Calculated results with some random noise added

- rutile GeO2 in P42/mnm, substitutional antimony on the germanium sublattice beside aluminum in place of one germanium atom: approximate HSE06 binding energy for all-neutral constituents 3.83 eV